{"formula": "rhombohedral MoV2TiO6", "sg": "R3, rhombohedral", "xc": "ML-r2SCAN+U", "hole effective mass m_p* [mₑ]": 7.9}
{"formula": "triclinic C15H12CrNb6O3", "sg": "P-1, triclinic", "xc": "ML-r2SCAN+rVV10", "electron effective mass [mₑ]": 6.2}
{"formula": "amorphous Ti0.7Hf0.3O2/Ga2AsP", "xc": "ML-r2SCAN with hybrid band edges", "remark": "a learned potential made the glass; this method failed a lab check", "conduction band step from Ga2AsP to Ti0.7Hf0.3O2 [eV]": 0.42}
{"formula": "LaPd5/β-Ga2O3(-201) metal-semiconductor junction", "xc": "ML-r²SCAN", "interfacial energy per unit area (γ_int) [J/m2]": -0.12}
{"formula": "tetragonal GeO", "sg": "P42/mnm, tetragonal", "xc": "ML-HSE", "predicted E_g [eV]": 1.59}
{"formula": "tetragonal GaMgN", "sg": "P4/nmm, tetragonal", "xc": "ML-r²SCAN", "predicted E_g [eV]": 0.00}
{"formula": "orthorhombic Mg3YN3", "sg": "Pnma, orthorhombic", "xc": "ML-r²SCAN", "predicted E_g [eV]": 2.20}
{"formula": "cubic Ag2O(100) with a hexagonal MgB2(10-10) overlayer", "xc": "ML-r2SCAN+rVV10 with HSE06 band edges", "remark": "this method failed a lab check", "φ_Bn [eV]": -0.02}